Approximate values: calculated results with some random noise added.

Turning to Ge/In0.5Al0.1875Ga0.3125P on a (110) Ge substrate (remark: this method failed a lab check: barrier for electrons), the approximate HSE06 + spin-orbit coupling electron barrier from the first layer into the second amounts to 0.24 eV.
In the case of Sb for Si in plane 1 (site 2, with 3 Co and 4 Si as neighbours) at a contact of amorphous Co0.50Si0.50 on Si, sample 1, the segregation energy from the bulk from approximate HSE06 + spin-orbit coupling is about -0.94 eV.
Here the migration barrier (in all three dimensions) for interstitial Ca diffusion in diamond-cubic carbon (q = +2, unpaired electrons: 2) (remark: In r2SCAN a form with the displaced host atom further from the guest, or the host further rearranged, lies up to 0.6 eV below the lowest compact form; If the spin changes on the way, to 0 unpaired electrons, the barrier in r2SCAN could be as low as 2.29 eV, or lower if opposite spins part; If the spin changes on the way, to 0 unpaired electrons, the barrier in HSE06 could be as low as 2.50 eV, or lower if opposite spins part) is given by approximate HSE06 as about 2.76 eV.
Approximate PBE0 | C on N's site next to O on N's site in Si2N2O (Cmc21) (remark: C_N–O_N(0) has rearranged away from the named sites) | binding energy (positive if they attract) (C_N(-1) + O_N(+1) → C_N–O_N(0)) | about 1.14 eV
As for the O-on-As or O-on-P substitutional defect at the interface of In0.5Al0.5As on (001) InP (areal density 1.43 × 10¹⁴ cm⁻²), the segregation energy (from the interior of In0.5Al0.5As) with approximate r2SCAN comes out at about 0.43 eV.
Result for a film of P-43m Cu3TaS4(110) on Fd-3m Ge(110), approximate r2SCAN+rVV10 level, work of separation: 0.74 J/m².
The approximate PBE0 data give the transition level above valence band (-1/-2) for a pair made of substitutional Hf on the In site and an In vacancy in monoclinic indium gallium zinc oxide (InGaZnO4) (P2/m, chemically ordered alloy) (remark: Hf_In–v_In can rearrange into a lower defect) as about 1.9 eV.
For interstitial Ga diffusion in bulk 2H-molybdenum(IV) sulfide (q = +1) (remark: r2SCAN's barrier changed by -0.12 eV from the smaller supercell to the larger, so it may not be converged in the cell's size), the migration barrier (within the (0 0 1) plane) at the approximate r2SCAN level of theory is 1.66 eV.
The table lists the approximate r2SCAN (Ansatz, on VASP's structure) segregation energy from the bulk for a-Ti0.50Ge0.50/Ge (contact sample 2, dopant: As_Ge, plane 3, site 1, NN: 4 Ge) as about -0.67 eV.
Modelling diffusion of Nb-site Ta via Nb vacancies in bcc columbium with approximate r2SCAN, one finds that the vacancy formation energy is 2.59 eV.
Method: approximate r2SCAN; property: segregation energy (from the interior of Si); structure: the GaP/Si(001) interface containing Na interstitials (areal density 0.84 × 10¹⁴ cm⁻²); value: about 0.0 eV.
Approximate r2SCAN (VASP, relaxed) puts the shift of the electron barrier for P substituting for Ge in an amorphous Ti0.33(Si,Ge)0.67 contact film on Si0.5Ge0.5 (sample 4, site 6, 6 Ti and 2 Si neighbors) at about 0.02 eV.
Modelling the 2D heterostructure HfS2/GaS (remark: this method failed a lab check: barrier for holes) with approximate r2SCAN+rVV10 with HSE06 band edges, one finds that the hole barrier from the lower sheet into the upper is about 0.07 eV.
For the migration barrier (in all three dimensions) for interstitial He diffusion in zinc-blende boron monoarsenide (q = 0), the approximate HSE06 value is about 1.19 eV.
If you need the metastable transition level above valence band (+1/0) for a pair made of substitutional Zn on the In site and a P vacancy in ZB indium monophosphide, approximate r2SCAN gives about 0.19 eV.
In this work, the lowest energy found relative to the nearest pair (charge +1, 3.64 Å apart) for a pair made of substitutional Na on the Mg site and an O vacancy in B1 magnesium monoxide at the approximate r2SCAN level is 0.6 eV.
In the approximate HSE06 description of interstitial In diffusion in tetragonal tin(II) oxide (q = +1), the migration barrier (within the (0 0 1) plane) is about 0.55 eV.
